Machine-learning estimates, not calculations

{"compound": "Ru5Si3(010) on top of HoS(100)", "method": "ML-estimated r²SCAN+rVV10", "work of separation [J/m²]": 2.46}
{"compound": "Mo3B2(201) on top of PbSe(110)", "method": "ML-estimated r²SCAN+rVV10", "remark": "this method failed a lab check: work of separation", "work of separation [J/m²]": 2.16}
{"compound": "Pbcn V2C(110) on P63/mmc Ti2AlN(0001)", "method": "ML-estimated r²SCAN+rVV10", "work of separation [J/m²]": 4.49}
{"compound": "V3Ge(111) on top of LiZn(111)", "method": "ML-estimated r²SCAN+rVV10", "work of separation [J/m²]": 2.31}
{"compound": "SrMg(111) on top of AuZn(111)", "method": "ML-estimated r²SCAN+rVV10", "work of separation [J/m²]": 2.7}
{"compound": "Li2CN2(100) on top of PbSe(111)", "method": "ML-estimated r²SCAN+rVV10", "work of separation [J/m²]": 0.24}
{"compound": "HfSi(110) on top of CaF2(110)", "method": "ML-estimated r²SCAN+rVV10", "remark": "this method failed a lab check: work of separation", "work of separation [J/m²]": 0.85}
{"compound": "Cu2ZnSiTe4(110) on top of SiC(110) [F-43m]", "method": "ML-estimated r²SCAN+rVV10", "work of separation [J/m²]": 1.06}
{"compound": "Pnnm Ti2Se(010) on R3m GeTe(11-20)", "method": "ML-estimated r²SCAN+rVV10", "remark": "this method failed a lab check: work of separation", "work of separation [J/m²]": 2.09}
{"compound": "PdHg(110) on top of ScVO4(100)", "method": "ML-estimated r²SCAN+rVV10", "remark": "this method failed a lab check: work of separation", "work of separation [J/m²]": 0.53}
{"compound": "Nb5N6(10-10) on top of Nb3Ge(100)", "method": "ML-estimated r²SCAN+rVV10", "work of separation [J/m²]": 4.59}
{"compound": "LaGa2(0001) on top of Zn(0001)", "method": "ML-estimated r²SCAN+rVV10", "work of separation [J/m²]": 1.94}
{"compound": "Nb3Si(110) on top of V2AlC(0001)", "method": "ML-estimated r²SCAN+rVV10", "work of separation [J/m²]": 5.13}
{"compound": "ZrTe5(010) on top of Rb2PtS2(011)", "method": "ML-estimated r²SCAN+rVV10", "remark": "this method failed a lab check: work of separation", "work of separation [J/m²]": 0.31}
{"compound": "Pnma HfSi(001) on Cmcm ScGe(010)", "method": "ML-estimated r²SCAN+rVV10", "work of separation [J/m²]": 2.18}
{"compound": "Pnma SnS(100) on P63/mmc CaIn2P2(10-10)", "method": "ML-estimated r²SCAN+rVV10", "work of separation [J/m²]": 0.46}
{"compound": "NaHF2(11-20) on top of HfSe3(001)", "method": "ML-estimated r²SCAN+rVV10", "work of separation [J/m²]": 0.22}
{"compound": "Ge4As2Te7(0001) on top of CaSO4(100)", "method": "ML-estimated r²SCAN+rVV10", "work of separation [J/m²]": 0.25}
{"compound": "BaSnO3(110) on top of Cu2SiS3(010)", "method": "ML-estimated r²SCAN+rVV10", "work of separation [J/m²]": 1.78}
{"compound": "P-6m2 MoP(10-11) on P-3m1 MgAl2C2(10-11)", "method": "ML-estimated r²SCAN+rVV10", "remark": "this method failed a lab check: work of separation", "work of separation [J/m²]": 1.66}
{"compound": "Al(100) on top of BaPd(111)", "method": "ML-estimated r²SCAN+rVV10", "work of separation [J/m²]": 1.98}
{"compound": "R3m NiS(10-11) on I4/mmm In(101)", "method": "ML-estimated r²SCAN+rVV10", "work of separation [J/m²]": 1.36}
{"compound": "YAg(111) on top of Ti8C5(01-12)", "method": "ML-estimated r²SCAN+rVV10", "work of separation [J/m²]": 2.27}
{"compound": "ThIr5(10-10) on top of CuRhO2(11-20)", "method": "ML-estimated r²SCAN+rVV10", "remark": "this method failed a lab check: work of separation", "work of separation [J/m²]": 3.55}